Approximate values from a learned model for materials that may not exist (not first-principles results):

## Fm-3m Rh2P(110) on P-3m1 SrMg2As2(0001), fit 2
ML-r2SCAN+rVV10 with HSE06 band edges results
remark: this method failed a lab check
electron barrier: 0.8 eV

## Pnma PtSi(100) on R-3m NaHoS2(10-14)
ML-r2SCAN+rVV10 with HSE06 band edges results
remark: this method failed a lab check; 4f levels left out
electron barrier: 1.0 eV